- ThSe2 (thorium diselenide) [P-43m]: ML-r²SCAN+D4 shear modulus G 35.9 GPa
- Sr5CaZr2Cr2S2O11 [P4mm], absolute temperature 300 K: ML-r²SCAN lattice thermal conductivity without isotope scattering 2.97 W m⁻¹ K⁻¹
- Ba3Ta2O2(PO4)4 [P-1]: ML-HSE06 estimated bandgap energy 5.36 eV
- Ag3AsTe2S2 [C2]: ML-r²SCAN+rVV10 bulk modulus K 41.8 GPa
- ZnO (zinc oxide) [P63mc], Na atom occupying a Zn lattice site, Δμ at the growth limit of lowest defect ΔHf: ML-r²SCAN with HSE06 band edges (remark: further charges may be stable) defect formation energy with EF halfway between the VBM and CBM 1.08 eV
- PbMn4O9 [C2/m]: ML-HSE06 ε∞ 5.76
- Ni2LaTaO6 [R3]: ML-r²SCAN+U conduction-band effective mass 6.0 mₑ
- amorphous Al0.8Y0.2O0.91N0.39/Ga2AsSb heterojunction: ML-r²SCAN with hybrid band edges (remark: a learned potential made the glass; this method failed a lab check) Ec(insulator) - Ec(semiconductor) 2.16 eV
- V2CrCoBC2(010) surface [Immm]: ML-r²SCAN E_vac − EF 4.35 eV
- KW2(NO2)F14 [P-1]: ML-r²SCAN+rVV10 heat of formation -2.48 eV per atom
- Ca9Y3Zn6Ag(10-1) surface [P2]: ML-r²SCAN energy of fluorine adsorption with the regularized-restored SCAN (r²SCAN) functional -3.17 eV
- Al0.5625Ga0.4375As0.875Sb0.125/AlAs0.4375Sb0.5625 on AlP(001): ML-HSE06 + SOC (remark: this method failed a lab check) Ec(second layer) - Ec(first layer) -0.35 eV
- BaNi2Al5 [Immm]: ML-r²SCAN heat of formation -0.48 eV per atom
- MnFe5Al2(332) surface [P-4m2]: ML-r²SCAN surface energy γ 2.02 J/m²
- RbLuC2O2 [Pa-3], O vacancy migration, ion charge: -2, path: the easiest: ML-r²SCAN on a learned potential's paths migration barrier 1.06 eV
- Rb2Ca2Si3O9 [Pc], absolute temperature 300 K: ML-r²SCAN lattice thermal conductivity without isotope scattering 1.07 W m⁻¹ K⁻¹
- Li2GeN2(100) surface [P21/c]: ML-r²SCAN ionization potential 4.15 eV
- Fe2Co4Sb2As [Cm]: ML-r²SCAN (remark: without LO-TO splitting) highest optical phonon frequency at Γ 292 cm⁻¹
- WMoS4 [Amm2], S on Mo's site, in the growth that favours it most: ML-r²SCAN+rVV10 with HSE06 band edges (remark: further charges may be stable) defect formation energy with EF halfway between the VBM and CBM 3.42 eV
- CaAlAsO [P63mc]: ML-r²SCAN shear modulus G 45.9 GPa
- amorphous Al0.9Y0.1O1.5/Ga2AsSb heterojunction: ML-r²SCAN with hybrid band edges (remark: a learned potential made the glass; this method failed a lab check) Ec(insulator) - Ec(semiconductor) 2.60 eV
- β-Al1.5In0.25Ga0.25O3/β-(Al0.375Ga0.625)2O3 heterostructure (substrate: β-Al0.25Ga1.75O3(001)): an ML model of a dielectric-dependent hybrid + SOC (remark: this method failed a lab check) Ev(first layer) - Ev(second layer) -0.22 eV
- YMg4In2Ga5Rh [C2/c]: ML-r²SCAN heat of formation -0.35 eV per atom
- PrOBr (praseodymium oxybromide) [P4/nmm]: ML-r²SCAN εs 12.4